Surrogate-model predictions

{"compound": "cubic calcium fluoride", "system": "complex of lanthanum incorporated on the calcium sublattice and silicon incorporated on the fluorine sublattice", "method": "estimated DFT-HSE06", "pairing energy (La(Ca)• + Si(F)••••• ⇌ (La(Ca)–Si(F))••••••, energy released on pairing) [eV]": -1.68}
{"compound": "wurtzite gallium nitride", "space_group": "P6_3mc", "system": "complex of lithium incorporated on the gallium sublattice and a gallium interstitial", "method": "surrogate DFT-HSE06", "pairing energy (Li(Ga)′′ + Ga(i)••• ⇌ (Li(Ga)–Ga(i))•, energy released on pairing) [eV]": 5.58}
{"compound": "zincite (zinc oxide)", "system": "complex of fluorine at an interstitial site and manganese at an interstitial site", "method": "ML-estimated DFT-HSE06", "pairing energy (F(i)′ + Mn(i)•• ⇌ (F(i)–Mn(i))•, energy released on pairing) [eV]": 1.44}
{"compound": "4H-silicon carbide", "space_group": "P6_3mc", "system": "complex of aluminum incorporated on the silicon sublattice and chromium at an interstitial site", "method": "ML-DFT-HSE06", "pairing energy (Al(Si)′ + Cr(i)• ⇌ (Al(Si)–Cr(i))×, energy released on pairing) [eV]": 0.85}